Estimated by a model fitted to DFT

Task: estimate the ML-estimated r²SCAN+rVV10 result for Ni(001)/M′-fergusonite-type YTaO4(−111) (remark: this method failed a lab check: a work of adhesion's change between two substrates).
Answer: separation work 1.47 J/m2

Q: What does ML-estimated r²SCAN+rVV10 give for a hexagonal ThNi2(0001)/trigonal SrMg2Sb2(0001) junction (remark: this method failed a lab check: work of separation)?
A: The ideal work of separation (W_sep) is 2.08 J/m2.

Q: What does ML-estimated r²SCAN+rVV10 give for a hexagonal Ta2AlC(0001)/orthorhombic Ru5Si3(110) junction?
A: The ideal work of separation (W_sep) is 5.57 J/m2.

Task: estimate the ML-estimated r²SCAN+rVV10 result for Pm-3m FeCo(110) on Pmc21 ScAlN2(110) [wurtzite (10-10)] (remark: this method failed a lab check: work of separation).
Answer: ideal work of separation (W_sep) 2.24 J/m2

Task: estimate the ML-estimated r²SCAN+rVV10 result for a tetragonal Fe2B(101)/rhombohedral MgCN2(01-12) junction (remark: this method failed a lab check: work of separation).
Answer: ideal work of separation (W_sep) 0.91 J/m2

Task: estimate the ML-estimated r²SCAN+rVV10 result for a hexagonal Zn(0001)/orthorhombic CaAg(001) junction.
Answer: ideal work of separation (W_sep) 1.62 J/m2

Q: What does ML-estimated r²SCAN+rVV10 give for a cubic V3Si(100)/trigonal Sm2O2S(0001) junction (remark: this method failed a lab check: work of separation)?
A: The ideal work of separation (W_sep) is 2.16 J/m2.

Q: What does ML-estimated r²SCAN+rVV10 give for an orthorhombic Pd3Te2(010)/tetragonal ZnSnP2(110) junction (remark: this method failed a lab check: work of separation)?
A: The ideal work of separation (W_sep) is 1.43 J/m2.

Q: What does ML-estimated r²SCAN+rVV10 give for a tetragonal CoGa3(001)/tetragonal RuO2(110) junction?
A: The ideal work of separation (W_sep) is 2.37 J/m2.

Q: What does ML-estimated r²SCAN+rVV10 give for Fdd2 Sr3As4(110) on Fm-3m LiBr(100)?
A: The ideal work of separation (W_sep) is 0.41 J/m2.

Q: What does ML-estimated r²SCAN+rVV10 give for P21/c NdPO4(010) on Fm-3m LiBr(110)?
A: The ideal work of separation (W_sep) is 0.51 J/m2.

Q: What does ML-estimated r²SCAN+rVV10 give for P4/mmm SrNb4O6(001) on Fd-3m ScNi2(111)?
A: The ideal work of separation (W_sep) is 2.4 J/m2.